Learned estimates of DFT results

- Ni79La15P6 metallic glass: ML-r²SCAN (remark: a learned potential made the glass; the modulus is about 15% above a fully relaxed glass's) Young's modulus 87 GPa
- a-Ta33C33B23H11 (1.835 g/cm3): ML-r2SCAN+rVV10 (remark: a learned potential made the glass) Young's modulus 170 GPa
- a-ZnO-Ga2O3-In2O3 (molar ratio 65.8:28.2:6): ML-r2SCAN+rVV10 (remark: a learned potential made the glass) Young's modulus 99 GPa
- a-Hf0.86Sc0.08Zr0.06O1.02N0.63: ML-r2SCAN+rVV10 (remark: a learned potential made the glass) Young's modulus 162 GPa
- a-P53Y47: ML-r²SCAN (remark: a learned potential made the glass; the modulus is about 15% above a fully relaxed glass's) Young's modulus 80 GPa
- amorphous Co49H34Si17 at 1.984 g/cm³: ML-r2SCAN+rVV10 (remark: a learned potential made the glass) Young's modulus 145 GPa
- amorphous Sn84Zr16 oxynitride with 74% N: ML-r2SCAN+rVV10 (remark: a learned potential made the glass) Young's modulus 111 GPa
- amorphous As44Sb11Te26Se19: ML-r2SCAN+rVV10 (remark: a learned potential made the glass) Young's modulus 19.9 GPa
- a-Ge38Sb34Te28: ML-r2SCAN+rVV10 (remark: a learned potential made the glass) Young's modulus 35.1 GPa
- a-CaO–SiO2 (74 mol% CaO, 26 mol% SiO2): ML-r2SCAN+rVV10 (remark: a learned potential made the glass) Young's modulus 74 GPa
- a-Te58Ti42: ML-r2SCAN+rVV10 (remark: a learned potential made the glass) Young's modulus 42.9 GPa
- a-Nb66Bi17As9Se8: ML-r2SCAN+rVV10 (remark: a learned potential made the glass) Young's modulus 94 GPa
- a-Al2O3–SiO2–B2O3 (43.7 mol% Al2O3, 51.9 mol% SiO2, 4.4 mol% B2O3): ML-r2SCAN+rVV10 (remark: a learned potential made the glass) Young's modulus 103 GPa
- a-La0.9Al0.1O0.6N0.6: ML-r2SCAN+rVV10 (remark: a learned potential made the glass) Young's modulus 69 GPa
- W79B13Ta8 metallic glass: ML-r²SCAN (remark: a learned potential made the glass; the modulus is about 15% above a fully relaxed glass's) Young's modulus 240 GPa
- a-La0.85Al0.09Si0.06O0.58N0.63: ML-r2SCAN+rVV10 (remark: a learned potential made the glass) Young's modulus 74 GPa
- amorphous Mo76Bi15W9 oxide: ML-r2SCAN+rVV10 (remark: a learned potential made the glass) Young's modulus 39.4 GPa
- a-S72Ge13As12Sb3: ML-r2SCAN+rVV10 (remark: a learned potential made the glass) Young's modulus 12.8 GPa
- amorphous Zn60In31Sn9 oxide: ML-r2SCAN+rVV10 (remark: a learned potential made the glass) Young's modulus 103 GPa
- a-Al2O3–SrO (47.1 mol% Al2O3, 52.9 mol% SrO): ML-r2SCAN+rVV10 (remark: a learned potential made the glass) Young's modulus 86 GPa
- a-C57H43 (2.675 g/cm3): ML-r2SCAN+rVV10 (remark: a learned potential made the glass) Young's modulus 501 GPa
- a-B2O3–WO3 (49.3 mol% B2O3, 50.7 mol% WO3): ML-r2SCAN+rVV10 (remark: a learned potential made the glass) Young's modulus 33.9 GPa
- a-S51Nb33P16: ML-r2SCAN+rVV10 (remark: a learned potential made the glass) Young's modulus 65 GPa
- a-B2O3–SnO2–WO3 (52.7 mol% B2O3, 39.7 mol% SnO2, 7.6 mol% WO3): ML-r2SCAN+rVV10 (remark: a learned potential made the glass) Young's modulus 50.1 GPa